Y7BiV8O32 (No. 82) was studied in ML-GW (G₀W₀@r²SCAN), where its predicted band gap equals 4.32 eV.
amorphous 43ZnO·30GeO2·27WO3 was studied in ML-r²SCAN (remark: a learned potential made the glass), where its static dielectric constant equals 10.2.